Surrogate-model predictions

ML-predicted r2SCAN+rVV10 gives Pm-3m YPt3(100) on R-3m KErTe2(10-14) (remark: this method failed a lab check: work of separation) an interfacial work of separation of 1.71 J/m².